compound & method & remark & φ_Bn [eV] \\
\hline
film of face-centered cubic Au(111) on spinel MgSc2S4(100) & ML-r2SCAN+rVV10 with HSE06 band edges & this method failed a lab check & 0.53 \\